The numbers that follow are not calculations or measurements: all are machine-learned estimates of what the specified method would give. Some random noise has been added.

Applied to the K(110)/TaN-terminated tungsten carbide-structured TaN(10-11) interface after the addition of 12.9 atoms of Mn per square nanometre (remark: not checked against measurements), ML-r²SCAN gives the relaxed work of separation (cost per unit area of detaching the film, with the impurity on the more favourable face) as 0.97 J/m2.
Our ML-r²SCAN estimate of the segregation energy (minimum dopant energy over interface sites minus its energy within the semiconductor) for the In_Ge substitutional defect in the interfacial region of Ru (hcp)/Ge(110) (remark: an idealized interface) is -1.0 eV.
The ML-r2SCAN+rVV10 result for the relaxed separation work of Sb(0001) bonded to B-terminated ScB2(11-21) with 5.7e14 Zr atoms per square centimetre in between (remark: this method has passed no lab check, and failed one on pairs that react) is 2.1 J/m2.
For a nearest-neighbor $\mathrm{Br_{Si}}$–$\mathrm{Ga_{Ge}}$ pair in zinc blende SiGe (alloy in an ordered configuration), the ML-HSE binding energy E$_b$ (neutral pair from neutral constituents, energy released on pairing) is about 2.1 eV.
Turning to Sb substituting for Si at the interface of SiGe(001) with an overlayer of Hf5Ge3 (remark: an idealized interface), the ML-r²SCAN segregation energy amounts to -1.35 eV.
The table lists the ML-HSE binding energy (positive if they attract) (between neutral defects) for the phosphorus-molybdenum pair (P_Ge–Mo_i) in diamond-cubic Ge as 0.5 eV.
ML-HSE puts the pair binding energy (energy of the isolated neutral defects minus that of the neutral pair) for single-layer WSe2 with an extra Sc atom on the monolayer sitting right next to the Ni_W substitutional defect at 4.7 eV.
Q: What is the ML-r2SCAN+rVV10 relaxed work of separation (cost per unit area of detaching the film, with the impurity on the more favourable face) for Pd2Si(0001) covered first with 9.7 atoms/nm² of H and then with Cu(111) (remark: this method has passed no lab check, and failed one on pairs that react)? A: 2.2 J/m2.
